Au(110) on top of MgF2(100); ML-r²SCAN+rVV10 with HSE06 band edges (remark: this method failed a lab check); Schottky barrier to the conduction band: 3.01 eV
YSn3/InAs(001) Schottky contact; ML-r²SCAN; interfacial energy: -0.05 J m-2
Nb (Im-3m), dilute V solute; ML-r²SCAN; solution energy relative to the elemental solute: 0.25 eV
lanthanum scandium oxide (R-3c); ML-HSE; optical permittivity ε_opt: 4.33
F6GdY (P-6); ML-r²SCAN; mh*: 7.6 m_e
KNbO3/Pb0.5Ba0.5TiO3 heterojunction grown on SrTiO3(001); an ML model of a dielectric-dependent hybrid + spin-orbit coupling (remark: this method failed a lab check); conduction-band offset (Ba0.5Pb0.5TiO3 minus KNbO3): 0.52 eV
Ag2Al2Se3Te (C2), Fe dopant on an Al site; ML-r²SCAN+rVV10 with HSE06 band edges (remark: further charges may be stable); (0/−1) level relative to the valence band maximum: 1.19 eV
amorphous Ti11Se64S25; ML-r²SCAN with HSE06's shift (remark: a learned potential made the glass; this method failed a lab check); estimated optical band gap Eg from the Tauc plot: 1.45 eV
Ba6Ca2Sr (Fmmm); ML-r²SCAN; shear elastic modulus: 6.1 GPa
La2Y4Al3Ge5Rh5 (P1), (110) surface; ML-r²SCAN; vacuum work function: 3.28 eV
non-crystalline S64Sb36; ML-r²SCAN (remark: a learned potential made the glass); static relative permittivity: 19.1
As2Be3SiTe2 (P-4m2); ML-r²SCAN+rVV10; shear elastic modulus: 53 GPa
S33Ti13(101) slab (C2); ML-r²SCAN; vacuum work function: 5.55 eV
Zr3Ir on c-BN(110); ML-r²SCAN with HSE06 band edges (remark: this method failed a lab check); Schottky barrier to the conduction band: 3.15 eV
O32PdSn12Ti3 (Fmmm); ML-DD-r²SCANH with spin-orbit coupling; estimated band-gap energy: 3.81 eV
ThTe3 (2L); ML-r²SCAN+rVV10 (remark: this method failed a lab check); interfacial work of separation: 0.294 J m-2